formula	space group	theory	remark	result
Ti$_5$Al$_2$C$_3$(0001)/half-Heusler GdPtSb(110) interface	-	ML-r²SCAN+rVV10	this method failed a lab check	ideal work of separation 3.04 J/m²
Au3In2Ag2	I213	ML-r²SCAN	-	room-temperature resistivity 10.3 μΩ cm